Sr2CaAu2 (space group P4/mbm) by ML-r2SCAN → unscreened plasma frequency 3.10 eV